1. AuMo/amorphous ZrO₂, with 2 O/nm² at the interface: ML-r2SCAN meta-GGA (remark: a learned potential made the glass; this method failed a lab check) EWF 4.59 eV
2. NiAl(110) on SrMoO4(001) (scheelite structure): ML-r2SCAN+rVV10 with HSE06 band edges barrier height Φ_Bn 0.76 eV
3. AgIrNd₂ (P2₁/m, #11): ML-r2SCAN meta-GGA electron-phonon resistivity at 300 K 36.8 μΩ cm
4. Bi₅O₁₂Sc₃ (I-43m, #217): ML-G0W0 with spin-orbit coupling estimated bandgap 4.22 eV
5. amorphous Fe30S17Sb10Te43: ML-r2SCAN with HSE06's shift (remark: a learned potential made the glass; this method failed a lab check) estimated optical band gap (Tauc) 1.13 eV
6. cesium bromate (R3m, #160), Br_{Cs}: ML-r2SCAN with HSE06 band edges (remark: further charges may be stable) ε(0/-1) − E_v 3.35 eV
7. KNdS₂(10-14) (R-3m)/BaO(100) (Fm-3m) heterojunction: ML-r2SCAN+rVV10 with HSE06 band edges (remark: 4f levels left out) valence band offset ΔE_v (positive if lower in BaO) 0.61 eV
8. V(110) bonded to La₂O₃(0001): ML-r2SCAN+rVV10 with HSE06 band edges barrier height Φ_Bn 0.91 eV